Properties predicted by machine learning for real and hypothetical materials (not simulated directly):

As2 Cr3 Fe1 (No. 189), (10$\bar{1}$0) face / ML-RPBE / ΔE_H (RPBE): -0.40 eV
C1 W1 (No. 187), (0001) face / an ML model of the study of adsorption in HSE06+D4 (starting from r²SCAN's structures) / adsorption energy ΔE_H calculated with HSE06+D4: -1.26 eV